Read every value below as a machine-learned estimate of what the stated method would give, not as a calculation or measurement. Some random noise has been added.

The predicted binding energy (positive if they attract) (between neutral defects) for the (Sn(B) + In(B)) complex in zinc blende BAs, using estimated HSE06, is about 0.0 eV.
The short answer is that the estimated HSE06 binding energy (positive if they attract) (between neutral defects) for a sulfur atom occupying a selenium lattice site paired with zinc at an interstitial site in 2H-WSe2 is 0.3 eV.
The entry for one Mn atom in an interstitial position at the Pd2Ga (relaxed from COD 8102983)/Si(110) interface (remark: an idealized interface) records the estimated r2SCAN interface segregation energy (lowest-energy interface site minus semiconductor bulk site) as -1.7 eV.
Going by estimated r2SCAN, the segregation energy for one Ga atom in place of a host Si atom in the interfacial region of HfSn/Si(100) (remark: an idealized interface) should be -0.8 eV.
